Estimates for ideal, clean interfaces

[ML-estimated r²SCAN+rVV10] film of Cu(111) on Mg2V2O7(001) (remark: this method failed a lab check: work of separation): separation work = 0.8 J/m²
[ML-estimated r²SCAN+rVV10] film of tetragonal YSi2(001) on Zr3Ge(100): separation work = 3.2 J/m²
[ML-estimated r²SCAN+rVV10] I4/mmm Th2N2Te(102) on Fm-3m BaO(100): separation work = 0.8 J/m²
[ML-estimated r²SCAN+rVV10] film of Pt2Si(101) on CdBr2(0001) [4H polytype] (remark: this method failed a lab check: work of separation): separation work = 0.5 J/m²
[ML-estimated r²SCAN+rVV10] NiAl(110)/TiO2(101) (rutile type) (remark: this method failed a lab check: a work of adhesion's change between two substrates): ideal work of separation (W_sep) = 1.2 J/m²
[ML-estimated r²SCAN+rVV10] film of BiI3(01-12) on Ge2Sb2Te5(0001): separation work = 0.2 J/m²
[ML-estimated r²SCAN+rVV10] Pt(111)/In2O3(01−12) (corundum type) (remark: this method failed a lab check: a work of adhesion's change between two substrates): ideal work of separation (W_sep) = 1.8 J/m²
[ML-estimated r²SCAN+rVV10] film of BaAg5(10-10) on CdO(100) (remark: this method failed a lab check: work of separation): separation work = 1.3 J/m²